Machine-learning estimates (not calculations).

the In(101) [I4/mmm]/SrO(100) [Fm-3m] contact, lattice match 2 was studied in ML-r2SCAN+rVV10 with HSE06 band edges (remark: this method failed a lab check), where its n-type Schottky barrier height equals 1.73 eV.